Calculated results with some random noise added

| compound | system | theory | binding energy Eb (energy cost of separating the pair) for EF at midgap [eV] |
|---|---|---|---|
| m-HfO₂ | complex formed by substitutional Ca on the Hf site and substitutional Nb on the Hf site | approximate DFT-HSE06 | 1.11 |